Estimates from a network trained on simulations for possibly hypothetical materials (not simulated directly)

[ML-HSE06+SOC] Ge0.9375Sn0.0625/In0.3125Ga0.6875P on ZnSe(001): predicted second layer's gap = 1.96 eV
[ML-r2SCAN+U] FCr₄O₁₀ (C2/m): predicted band gap with spin-orbit coupling = 1.21 eV